Values estimated by a neural network for materials that may not exist (not first-principles results).

We ran ML-r²SCAN with HSE06 band edges on the Ti2AlN/ZnSe(001) interface (remark: this method failed a lab check) and found that its Schottky barrier Φ_n is 0.80 eV.
We ran ML-r²SCAN with HSE06 band edges on the TiSb2/Ge(110) interface (remark: this method failed a lab check) and found that its Schottky barrier Φ_n is 0.56 eV.
We ran ML-r²SCAN with HSE06 band edges on TiB on O-terminated diamond(001) (remark: this method failed a lab check) and found that its Schottky barrier Φ_n is 3.22 eV.
When the Lu5Si3/Si(110) interface, with Cl segregated at the interface is calculated with ML-r²SCAN with HSE06 band edges (remark: this method failed a lab check), the Schottky barrier Φ_n is 0.31 eV.
We ran ML-r²SCAN with HSE06 band edges on the W2B/AlSb(001) interface (remark: this method failed a lab check) and found that its Schottky barrier Φ_n is 0.93 eV.
When the YAg/Ge(110) interface is calculated with ML-r²SCAN with HSE06 band edges (remark: this method failed a lab check), the Schottky barrier Φ_n is 0.51 eV.
We ran ML-r²SCAN with HSE06 band edges on IrTe2 on Si(111), with segregated Te (remark: this method failed a lab check) and found that its Schottky barrier Φ_n is 0.37 eV.
When the NiAl/Si(110) interface, with W segregated at the interface is calculated with ML-r²SCAN with HSE06 band edges (remark: this method failed a lab check), the Schottky barrier Φ_n is 0.46 eV.